Approximate values from a learned model for real and hypothetical materials.

1. 1L WSe2/amorphous Sc0.9Ba0.1O1.45 interface: ML-r2SCAN with hybrid band edges (remark: a learned potential made the glass; this method failed a lab check) electron barrier 2.40 eV
2. tetragonal Co3Ni4Ir17Rh12 [P4/mmm], neutral Rh vacancy (V_Rh), under rhodium-rich conditions: ML-r2SCAN defect formation energy 1.65 eV
3. amorphous In60Y27Zr13 oxynitride with 47% N: ML-r2SCAN with HSE06's shift (remark: a learned potential made the glass; this method failed a lab check) estimated Tauc gap 2.23 eV
4. H31C32N5O4F4 [C2/c]: ML-r2SCAN+rVV10 mean electron mass 11.2 electron masses
5. Si0.47Y0.29Ti0.24Ox glass: ML-r2SCAN with HSE06's shift (remark: a learned potential made the glass; this method failed a lab check) estimated Tauc gap 4.53 eV
6. cubic Mg3Ge6Sb8 (310) [P4_332]: ML-r2SCAN+rVV10 ionization potential 4.77 eV
7. cubic Ta [Pm-3n], Mg as a dilute alloying solute: ML-r2SCAN heat of solution from its element 0.98 eV
8. NbAsO5 [Pnma], (100) surface: ML-RPBE adsorption energy of OH by RPBE 2.11 eV